Calculated results with some random noise added

| compound | system | theory | result |
|---|---|---|---|
| wurtzite AlN | Ga on Al's site next to a vacancy of N | approximate HSE06 | energy of the +1/0 transition above the valence band top 3.77 eV |
| 4H-SiC | Al-on-Si substitution in the first coordination shell of one Cl atom in place of a host C atom | approximate HSE06 | ε(-1/-2) − E_V 2.88 eV |
| 2H-MoS2 | nearest-neighbor pair of titanium substituting for molybdenum and selenium in place of one sulfur atom | approximate HSE06 | (-1/-2) level measured from the valence band maximum 0.5 eV |
| anatase (TiO2) | nearest-neighbor pair of an Y_Ti substitution and nitrogen at an oxygen site | approximate HSE06 | binding energy for E_F pinned at the conduction band's bottom -0.78 eV |